Within ML-r2SCAN+rVV10, tetragonal Sn (100) on cubic Laves phase YRh$_{2}$ (100) is found to have an interfacial contact potential of 0.00 eV.
body-centered cubic V (100) on B32 LiGa (100) was studied in ML-r2SCAN+rVV10, where its interfacial contact potential equals 0.05 eV.
Within ML-r2SCAN+rVV10, cubic Ca (111) on cubic La (111) is found to have an interfacial contact potential of -0.23 eV.
Within ML-r2SCAN+rVV10, hexagonal SrAg$_{5}$ (10$\bar{1}$0) on cubic TaN (100) is found to have an interfacial contact potential of 0.77 eV.